ordered Mg₁.₇₅Zn₀.₂₅SiAs (Cm) | ML-r2SCAN | predicted bandgap energy 0.6 eV
Zr₆La₂C₉ (P3̄1m) | ML-r2SCAN | bulk elastic modulus 167 GPa
ordered ZrNi₂In₀.₅Al₀.₅ (P3̄m1) | ML-r2SCAN | ω_p 4.3 eV
C₈H₁₁MoO₅ (P2₁/m) | ML-r²SCAN+rVV10 | bulk elastic modulus 15 GPa
BVO₄(101̄0) surface (P3₁21) | ML-r2SCAN | ionization potential (IP) 9.1 eV
36.1In₂O₃·63.9SiO₂ glass | ML-r²SCAN+rVV10 (remark: a learned potential made the glass) | mass density 4.7 g/cm3
W (Im3̄m), dilute limit of Ni doping | ML-r2SCAN | dissolution energy from the elemental solute 1.3 eV
CsSbF6 (R-3) | ML-r2SCAN | ε_∞ (r2SCAN) 2.0